Estimates, from a fitted model

# ML-estimated formation enthalpy [eV/atom]; ML-estimated volume per atom [Å³]; ML-estimated indentation hardness [HV]; ML-estimated Young's modulus [GPa]
tetragonal La2Ni0.75Co0.25O4 (#138): -3.02 13.60 684 150
GaTbO3: -3.12 11.34 1221 240
EuI3: -1.50 39.8 79 22
Rb6NaBr5O4: -1.53 29.5 80 19
Y5Al5AgIr2: -0.69 21.0 656 120
K4Te4PdPbO16: -1.43 15.81 367 73
SrZr2: 0.04 30.8 151 48
Er3Cr4: 0.01 19.60 310 79
Pt2Rh: 0.01 14.57 83 250
RbNd2Cu2Te7: -0.94 30.3 185 44
Cs3N: -0.11 43.8 69 10
cubic CaCr2Se4 (#227): -1.09 22.5 313 67
Nd8Sm2Ge2Pt2O23: -3.04 13.80 899 160
NbH5 (C2/m): 0.05 7.75 303 61
MnAlZn2: -0.14 14.36 288 140
Er4Mn4Cu3O17: -2.46 11.02 1117 190
La2Zr3CuO10: -3.43 13.06 991 180
Rb0.98Cs0.02Br: -2.03 41.0 7.8 16
RbZrF5: -3.79 15.92 219 40
Ce3Fe5O12: -2.57 12.54 962 160
MgNi: -0.15 14.40 209 100
Y2Ti17: -0.04 18.83 321 110
Pr6B4S3O12: -3.16 15.05 649 110
HgIO3: -0.46 16.47 231 42
WO2.62F0.38: -2.27 13.03 748 170
Rb2PdBr4: -1.41 37.0 64 16
FeSiRh (Cmcm): -0.56 12.64 741 210
cubic MgCo2Sn (#225): -0.14 14.28 550 180
C4N: 0.20 10.00 2383 120
ZrSn: -0.69 22.4 518 140
Yb2Ag: -0.25 30.0 94 37
Gd0.96Bi0.04CoO2.968: -2.56 10.63 1127 230